Neural-network predictions for materials that may not exist.

When amorphous Ga0.45Sr0.46Ta0.09O1.36 is calculated with ML-DFT (r2SCAN) (remark: a learned potential made the glass), the per-atom formation energy is -2.75 eV/atom.

When an orthorhombic Co2Si(100) contact to olivine-type Ca2GeO4(100) is calculated with ML-r2SCAN+rVV10 with HSE06 band edges (remark: this method failed a lab check), the electron Schottky barrier is 1.42 eV.

We ran an ML model of a dielectric-dependent hybrid + SOC on SrZrO3/PbTiO3 (substrate: YScO3(001)) (remark: this method failed a lab check) and found that its valence band offset of SrZrO3 with respect to PbTiO3 is -1.59 eV.

We ran ML-RPBE on the (001) surface of AlIn2Ni3 (space group P-4m2) and found that its RPBE-calculated hydrogen adsorption energy ΔE_H* is -0.13 eV.

We ran ML-DFT (PBEsol) on the (131) surface of Cr4SeS2 (space group Cmcm) and found that its WF is 4.26 eV.

We ran ML-DFT (r2SCAN) on CaMg3CoIrN5 (space group Cmcm) and found that its plasma frequency is 1.50 eV.

We ran ML-RPBE on the (310) surface of MnY2S4 (space group Fd-3m) and found that its RPBE-calculated nitrogen adsorption energy ΔE_N* is 1.41 eV.

When amorphous Zr0.71Ga0.24Nb0.05O1.905 is calculated with ML-r2SCAN+rVV10 (remark: a learned potential made the glass), the material density is 5.40 g cm⁻³.